Estimated by a model fitted to DFT

Q: What does surrogate HSE06 give for N incorporated on the O sublattice paired with a vacant O site in monoclinic hafnium dioxide?
A: The binding energy of the complex (Fermi level at the host's own trapped hole's level, positive means attraction) is -1.52 eV.

Task: estimate the ML-predicted HSE06 result for Al on Ge's site next to In on Ge's site in diamond-cubic Ge (Fd-3m) (remark: shallow levels aren't counted).
Answer: ε(0/1-) − E$_v$ 0.15 eV

Task: estimate the surrogate r²SCAN result for Cu migration by the interstitial mechanism in BN (P63/mmc) (hexagonal, charge -1).
Answer: migration barrier 0.12 eV

Task: estimate the surrogate HSE06 result for N incorporated on the O sublattice paired with Se incorporated on the O sublattice in monoclinic zirconium oxide (P2$_1$/c, No. 14).
Answer: binding energy of the complex (neutral pair from neutral constituents, positive means attraction) 0.56 eV

Task: estimate the ML-predicted HSE06 result for Sb on Ga's site next to interstitial H in wurtzite GaN (P63mc) (remark: shallow levels aren't counted).
Answer: ε(3+/1+) − E$_v$ 1.58 eV

Q: What does ML-predicted HSE06 give for N migration by the interstitial mechanism in Al2O3 (R-3c) (corundum, charge +1)?
A: The migration barrier is 2.81 eV.

Q: What does estimated r²SCAN give for $\mathrm{Be_{i}}$ diffusion in elemental silicon (Si) (Fd$\bar{3}$m, No. 227) (diamond-cubic, charge state 0)?
A: The migration barrier is 0.6 eV.

Task: estimate the ML-HSE06 result for C incorporated on the O sublattice paired with the Cr interstitial in zirconium orthosilicate (ZrSiO$_4$) (I4$_1$/amd, No. 141).
Answer: binding energy of the complex (neutral pair from neutral constituents, positive means attraction) 3.95 eV

Task: estimate the ML-HSE06 result for the F interstitial paired with the K interstitial in low quartz (silicon dioxide).
Answer: binding energy of the complex ($\mathrm{F_{i}}$′ + $\mathrm{K_{i}}$′ ⇌ ($\mathrm{F_{i}}$-$\mathrm{K_{i}}$)′′, positive means attraction) -0.13 eV

Q: What does surrogate HSE06 give for Sr incorporated on the In sublattice paired with a vacant In site in cubic indium(III) phosphide (F$\bar{4}$3m, No. 216)?
A: The binding energy of the complex ($\mathrm{Sr_{In}}$′ + $\mathrm{Va_{In}}$′ ⇌ ($\mathrm{Sr_{In}}$-$\mathrm{Va_{In}}$)′′, positive means attraction) is 0.37 eV.

Q: What does ML-predicted HSE06 give for N on C's site next to Nb on C's site in C (Fd-3m) (remark: shallow levels aren't counted)?
A: The ε(2+/1+) − E$_v$ is 1.65 eV.

Q: What does estimated HSE06 give for C incorporated on the O sublattice paired with the Mn interstitial in hafnium zirconate (HfZrO$_4$) (Pc, No. 7) (ordered arrangement of the alloy atoms)?
A: The binding energy of the complex ($\mathrm{C_{O}}^{••••}$ + $\mathrm{Mn_{i}}^{•}$ ⇌ ($\mathrm{C_{O}}$-$\mathrm{Mn_{i}}$)$^{•••••}$, positive means attraction) is 0.34 eV.